Neural-network predictions (not first-principles results):

Q: What does ML-r2SCAN+rVV10 give for the (0001) facet of 1T-CoTe2?
A: The workfunction is 5.09 eV.

Q: What does an ML model of a dielectric-dependent hybrid with spin–orbit coupling give for the LaAlxSc1−xO3 (x = 0.5)/potassium tantalate heterojunction, pseudomorphic on NaNbO3(001) (remark: this method failed a lab check)?
A: The conduction band discontinuity ΔE_c (positive if higher in KTaO3) is -2.83 eV.

Q: What does ML-HSE06 give for trigonal NiBi2O6 in P-31m?
A: The predicted band-gap energy is 1.12 eV.

Q: What does ML-r2SCAN give for BaRhZn2 in R-3m?
A: The plasma energy is 4.08 eV.

Q: What does ML-r2SCAN+rVV10 give for a neutral Se vacancy in Al3AsSe3 in Cm (Se-rich)?
A: The defect formation enthalpy ΔH_f is 2.69 eV.

Q: What does ML-HSE06 with spin–orbit coupling give for In0.0625Al0.9375N/In0.25Ga0.75N on AlN(0001) (remark: this method failed a lab check)?
A: The valence band discontinuity ΔE_v (positive if higher in In0.0625Al0.9375N) is -1.03 eV.

Task: estimate the ML-r2SCAN result for cubic Rb2LiIrF6 in Fm-3m.
Answer: predicted band-gap energy 2.85 eV

Task: estimate the ML-HSE06 result for a-S0.52Si0.21Te0.16Sb0.11 (remark: a learned potential made the glass).
Answer: predicted bandgap energy with band tails omitted 2.45 eV

Task: estimate the ML-r2SCAN result for trigonal CaOs2O6 in P-31m.
Answer: average electron effective mass 3.8 m_0

Q: What does ML-r2SCAN give for fluorine in platinum at 650 K?
A: The free energy of grain boundary segregation is -0.62 eV.

Q: What does ML-GW (G0W0 from r2SCAN) give for monoclinic Cu2Ga2SeSi3 in C2?
A: The predicted band-gap energy is 1.00 eV.

Q: What does ML-r2SCAN give for tetragonal CeThO4 in P4/mmm?
A: The average electron effective mass is 6.2 m_0.

Q: What does ML-r2SCAN with HSE06 band edges give for V4As3 deposited on gallium phosphide (100) (remark: this method failed a lab check)?
A: The electron injection barrier is 1.24 eV.

Task: estimate the ML-HSE06 result for the (10-1) facet of monoclinic Li5NbO5 in C2/m (from the bulk band edges).
Answer: ionisation energy 6.40 eV

Task: estimate the ML-r2SCAN result for the (001) surface of Zn3MnS4 in Pmn21.
Answer: ionisation energy 6.09 eV

Q: What does ML-r2SCAN+rVV10 give for the NaCl-type sodium iodide (110)/praseodymium gallate (100) [Pm-3m] interface (remark: this method failed a lab check)?
A: The ideal work of separation is 0.71 J m-2.